CrRh/amorphous Al₂O₃ stack, with 7 O/nm² at the interface by ML-r2SCAN (remark: a learned potential made the glass) => work of separation with slabs frozen at the interface geometry 1.81 J m-2